Estimates for ideal, clean interfaces

crystal, functional, W_sep [J m⁻²]
C2/m BiSe2(10-1) on Immm Rb2PtS2(011), ML-r²SCAN+rVV10, 0.61